Predictions of a model fitted to DFT for real and hypothetical materials (not simulated directly).

- Cu₇GeAs₈C₁₆ (space group I4̄2d): ML-HSE06+D3 predicted band gap 0.0 eV
- TaGaSr₄O₈ (space group P1̄): ML-HSE06 predicted band gap 5.3 eV